Estimates from a network trained on simulations for real and hypothetical materials.

Q: What does ML-DFT-r2SCAN give for Pt5ZnP2 (space group No. 71)?
A: The real part of the relative permittivity at 633 nm is -0.3.

Task: estimate the ML-DFT-r2SCAN result for YCu2Ir3Pt (space group No. 119).
Answer: real part of the relative permittivity at 633 nm -5.5

Q: What does ML-DFT-r2SCAN give for Er7Ti3MnAg7Rh28 (space group No. 216)?
A: The real part of the relative permittivity at 633 nm is -9.7.

Task: estimate the ML-DFT-r2SCAN result for Ho6Ti3V9AgIr3 (space group Imm2).
Answer: real part of the relative permittivity at 633 nm -0.4

Task: estimate the ML-DFT-r2SCAN result for Ca6MgTlZn4Rh4 (space group No. 166).
Answer: real part of the relative permittivity at 633 nm -5.0

Task: estimate the ML-DFT-r2SCAN result for Ti3N2C (space group No. 194).
Answer: real part of the relative permittivity at 633 nm -4.8

Q: What does ML-r2SCAN+rVV10 give for Co3AuTe8 (space group C2/m)?
A: The real part of the relative permittivity at 633 nm is 0.2.

Q: What does ML-DFT-r2SCAN give for NiMo3 (space group No. 71)?
A: The real part of the relative permittivity at 633 nm is -3.1.

Q: What does ML-DFT-r2SCAN give for Re4Si3Tc8P (space group Pmmn)?
A: The real part of the relative permittivity at 633 nm is 13.4.

Q: What does ML-DFT-r2SCAN give for Pd2Zn (space group No. 139)?
A: The real part of the relative permittivity at 633 nm is -8.2.

Q: What does ML-DFT-r2SCAN give for V3Cr2Rh (space group No. 123)?
A: The real part of the relative permittivity at 633 nm is 6.6.

Task: estimate the ML-DFT-r2SCAN result for Y2Ta10Ti2Au2C7 (space group No. 187).
Answer: real part of the relative permittivity at 633 nm 0.5

Q: What does ML-DFT-r2SCAN give for Si2Ru3B5 (space group No. 186)?
A: The real part of the relative permittivity at 633 nm is 10.3.

Q: What does ML-DFT-r2SCAN give for ScNi5Ag2Au2 (space group No. 186)?
A: The real part of the relative permittivity at 633 nm is -6.9.

Q: What does ML-r2SCAN+rVV10 give for SnW2Te4 (space group Cmcm)?
A: The real part of the relative permittivity at 633 nm is 14.4.

Q: What does ML-DFT-r2SCAN give for YRuIrSi2 (space group No. 119)?
A: The real part of the relative permittivity at 633 nm is 3.9.

Task: estimate the ML-DFT-r2SCAN result for Ho4PdGa12 (space group No. 229).
Answer: real part of the relative permittivity at 633 nm -6.7

Task: estimate the ML-DFT-r2SCAN result for Sr3Mg2Ti2Cu7W (space group No. 166).
Answer: real part of the relative permittivity at 633 nm -3.8

Q: What does ML-DFT-r2SCAN give for Na3Mn2N6 (space group No. 139)?
A: The real part of the relative permittivity at 633 nm is 4.7.

Q: What does ML-DFT-r2SCAN give for Cu6Mn2Ag (space group No. 164)?
A: The real part of the relative permittivity at 633 nm is -8.8.

Q: What does ML-DFT-r2SCAN give for Ca3Pd3Ga8 (space group No. 71)?
A: The real part of the relative permittivity at 633 nm is -2.0.

Task: estimate the ML-DFT-r2SCAN result for ErSc5TaB2Os (space group No. 157).
Answer: real part of the relative permittivity at 633 nm 1.8

Task: estimate the ML-DFT-r2SCAN result for Y3In9Ga2 (space group No. 71).
Answer: real part of the relative permittivity at 633 nm -14.8

Q: What does ML-DFT-r2SCAN give for YCrGaSi (space group No. 129)?
A: The real part of the relative permittivity at 633 nm is 5.0.

Q: What does ML-DFT-r2SCAN give for SrMg4Ag (space group No. 189)?
A: The real part of the relative permittivity at 633 nm is -15.6.

Q: What does ML-DFT-r2SCAN give for Mg2NiCu3 (space group No. 166)?
A: The real part of the relative permittivity at 633 nm is -12.3.

Q: What does ML-DFT-r2SCAN give for YSc7SnSe4S3 (space group P21/m)?
A: The real part of the relative permittivity at 633 nm is 1.2.

Task: estimate the ML-DFT-r2SCAN result for MoSi5 (space group No. 65).
Answer: real part of the relative permittivity at 633 nm 18.2

Task: estimate the ML-DFT-r2SCAN result for HfCr11N11 (space group No. 38).
Answer: real part of the relative permittivity at 633 nm 7.1

Task: estimate the ML-DFT-r2SCAN result for BaNi2AuGe (space group P4/nmm).
Answer: real part of the relative permittivity at 633 nm -4.1

Q: What does ML-DFT-r2SCAN give for Sr5Nb3Ga2Sb5Ir9 (space group No. 12)?
A: The real part of the relative permittivity at 633 nm is 9.8.

Q: What does ML-DFT-r2SCAN give for Zr3Mn15Fe2Ir18Rh2 (space group No. 47)?
A: The real part of the relative permittivity at 633 nm is 3.7.